ML estimates for known or invented materials:

formula	symmetry	case	theory	remark	result
Ti3C	Pbcn	-	ML-r2SCAN meta-GGA	-	shear modulus G 79 GPa
CsO (011) grown on ZnWO4 (110)	-	-	ML-r2SCAN+rVV10	this method failed a lab check	separation work 0.45 J m⁻²
CaCo2SiC	No. 63	(112) face	ML-RPBE	-	RPBE adsorption energy of N -0.70 eV
DyCr4Mn2Ge6	No. 35	(100) face	ML-r2SCAN meta-GGA	-	surface formation energy 1.33 J m⁻²
Zr3CuC	Cmcm	-	ML-DFT (PBEsol)	-	resistivity ρ at 300 K 69 micro-ohm cm
amorphous Sc56Ti31Ni13 oxide	-	-	ML-r2SCAN+rVV10	a learned potential made the glass	formation energy per atom -3.44 eV per atom
Te3P	No. 185	(11-20) face	ML-r2SCAN+rVV10	-	surface formation energy 0.24 J m⁻²
Pd(001) on N-ended TaN(11−21) (ε-TaN structure)	-	-	ML-r2SCAN+rVV10	this method failed a lab check	ideal work of separation (W_sep) 3.25 J m⁻²
KCaGeAs2	No. 81	(001) face	ML-r2SCAN+rVV10	-	surface formation energy 0.39 J m⁻²
BaSi6 on AlN(0001)	-	-	ML-r2SCAN meta-GGA	-	interface energy E_int 1.23 J m⁻²
Sr2PbO4	No. 55	(010) face, from the bulk band edges	ML-HSE06 hybrid DFT	-	ionization energy 5.36 eV
TlNiVBr6	No. 5	-	ML-r2SCAN+U+rVV10	-	electron band mass 7.5 mₑ